Estimates, from a fitted model

Columns: ML-estimated Debye temperature θ_D [K]; ML-estimated incompressibility [GPa]
Cs0.8Rb0.2CoF3, 294 49.3
DyNi₄Pt₈ (I4/mmm), 282 225
Ni₁.₂₅H₀.₇₅Ge₀.₂₅, 435 169
YCr₆Ga₀.₄Ge₅.₆, 457 121
CoGd, 233 65
NaMnZn2F7, 386 77
CaCrFeAs₂, 265 62
ScIrSb, 260 140